Machine-learning estimates, not calculations

formula  symmetry  system  functional  remark  result
anatase TiO2  I41/amd  Ag on Ti's site next to interstitial K  estimated HSE06  -  binding energy (positive if they attract) (Ag_Ti(-3) + K_i(+1) → Ag_Ti–K_i(-2)) 0.65 eV
ferroelectric orthorhombic hafnium dioxide  -  iron-carbon pair (FeHf–CO)  ML-estimated HSE06  -  binding energy (positive if they attract) (C_O(+6) + Fe_Hf(0) → C_O–Fe_Hf(+6)) 1.05 eV
monoclinic zirconium oxide  P2_1/c  oxygen-nitrogen pair (O_{i}–N_{O})  surrogate HSE06  -  binding energy (positive if they attract) (N_O(-1) + O_i(-2) → N_O–O_i(-3)) -0.28 eV
hexagonal lanthanum(III) oxide  -  fluorine-carbon pair (FO–CLa)  surrogate HSE06  -  binding energy (positive if they attract) (C_La(-3) + F_O(+1) → C_La–F_O(-2)) 0.95 eV
wurtzite AlN  P63mc  Li on Al's site next to interstitial Li  ML-HSE06  shallow levels aren't counted  transition level above valence band (+1/0) 0.58 eV
HfZrO4  Pc  Be on Zr's site next to La on Hf's site, an ordered alloy  ML-HSE06  -  binding energy (positive if they attract) (Be_Zr(+1) + La_Hf(-1) → Be_Zr–La_Hf(0)) 1.61 eV
c-elemental silicon  -  silicon-cobalt pair (Si_{i}–Co_{i})  ML-predicted HSE06  -  binding energy (positive if they attract) (between neutral defects) 1.56 eV
orthorhombic nickel monosilicide  -  hydrogen interstitial migration  surrogate r2SCAN  -  migration barrier 0.5 eV
h-boron nitride  -  manganese-oxygen pair (Mn_{i}–O_{N})  ML-HSE06  shallow levels aren't counted  transition level above valence band (+3/+2) 0.69 eV
hexagonal gallium(III) nitride  -  tungsten-oxygen pair (WGa–ON)  surrogate HSE06  shallow levels aren't counted  transition level above valence band (+4/+3) 0.43 eV
rutile stannic oxide  P4_2/mnm  hydrogen-sodium pair (H_{i}–Na_{Sn})  surrogate HSE06  shallow levels aren't counted  transition level above valence band (+1/0) 0.4 eV
β-gallia  C2/m  lutetium-iron pair (LuGa–FeGa)  estimated HSE06  shallow levels aren't counted  transition level above valence band (+1/0) 0.76 eV
InGaZnO4  P2/m  As on Ga's site next to Sn on Ga's site, an ordered alloy  surrogate HSE06  shallow levels aren't counted  transition level above valence band (+3/+1) 2.33 eV
β-Si3N4  P63/m  As on N's site next to Ga on Si's site  ML-predicted HSE06  -  binding energy (positive if they attract) (As_N(+1) + Ga_Si(0) → As_N–Ga_Si(+1)) 1.93 eV
zinc-blende indium(III) phosphide  F-43m  nitrogen-gallium pair (NP–GaP)  ML-HSE06  -  binding energy (positive if they attract) (Ga_P(+2) + N_P(0) → Ga_P–N_P(+2)) 0.46 eV
alpha-aluminium oxide  -  copper-selenium pair (Cu_{i}–Se_{O})  ML-estimated HSE06  shallow levels aren't counted  transition level above valence band (+2/+1) 2.84 eV
ZrSiO4 (zirconium orthosilicate)  I4_1/amd  yttrium-potassium pair (YZr–KSi)  estimated HSE06  -  binding energy (positive if they attract) (between neutral defects) 1.76 eV
zinc-blende gallium(III) phosphide  -  tungsten interstitial migration, charge state +3  ML-predicted r2SCAN  -  migration barrier 1.67 eV
zinc-blende gallium(III) arsenide  -  beryllium-arsenic pair (BeGa–AsGa)  ML-predicted HSE06  -  binding energy (positive if they attract) (As_Ga(+1) + Be_Ga(-1) → As_Ga–Be_Ga(0)) 0.3 eV
C  Fd-3m  P on C's site next to interstitial Na  ML-predicted HSE06  -  binding energy (positive if they attract) (between neutral defects) 1.39 eV
rock-salt magnesia  -  scandium-arsenic pair (ScMg–AsMg)  ML-estimated HSE06  -  binding energy (positive if they attract) (between neutral defects) 2.25 eV
bixbyite scandium(III) oxide  -  cobalt interstitial migration, charge state 0  estimated HSE06  -  migration barrier 0.99 eV
wurtzite beryllia  -  indium-chlorine pair (InBe–ClO)  estimated HSE06  shallow levels aren't counted  transition level below conduction band (0/-1) 1.3 eV
4H-carborundum  P6_3mc  titanium-gallium pair (TiSi–GaC)  estimated HSE06  -  binding energy (positive if they attract) (between neutral defects) 0.62 eV